Estimates, from a fitted model

For each compound: ML-estimated direct band gap [electron volts]; ML-estimated band gap [eV]; ML-estimated bulk modulus [gigapascals]; ML-estimated heat of formation [eV/atom]; ML-estimated rigidity modulus [GPa]
Mg1.8Cd0.2SiO4: 6.6, 6.74, 139, -3.09, 78
Cl4 La2 S1: 4.9, 4.94, 44.9, -2.72, 21
barium antimonide Ba5Sb3: 0.55, 0.61, 29.5, -1.16, 16
rubidium indium sulfide RbIn5S8: 2.7, 2.19, 47.8, -0.87, 20
cubic cesium silver terbium bromide Cs2AgTbBr6 [Fm-3m]: 4.3, 3.99, 21.6, -1.89, 9
Cs3Ta2AsSe11: 1.8, 1.48, 16.5, -0.83, 9
zinc aluminum gallium oxide ZnAl0.58Ga1.42O4: 5.5, 4.97, 199, -2.45, 90
orthorhombic barium thulium silver selenide BaTmAgSe3 [Cmcm]: 2.4, 2.14, 49.2, -1.73, 27